Neural-network predictions for real and hypothetical materials (not simulated directly)

ML-r²SCAN with HSE06 band edges predicts that Li<sub>Ca</sub> in zincblende calcium oxide (in the growth that favours it most) (remark: further charges may be stable) has a formation energy for E<sub>F</sub> in the middle of the band gap of 0.38 eV.
ML-r²SCAN with HSE06 band edges gives Mg<sub>La</sub> in orthorhombic lanthanum gallate (Pnma) (in the growth that favours it most) (remark: further charges may be stable) a formation energy for E<sub>F</sub> in the middle of the band gap of 1.13 eV.
ML-r²SCAN+rVV10 with HSE06 band edges gives Ge on S's site in Ge2Bi4Se7S2 (Cmc21) (in the growth that favours it most) (remark: further charges may be stable) a formation energy for E<sub>F</sub> in the middle of the band gap of 1.09 eV.
an ML model of the study of a defect (r²SCAN, against HSE06's band edges) gives F<sub>i</sub> in tetragonal scandium arsenate (I4<sub>1</sub>/amd) (remark: further charges may be stable) a ΔE<sub>f</sub> of the defect at midgap under optimal growth conditions for its formation of 2.80 eV.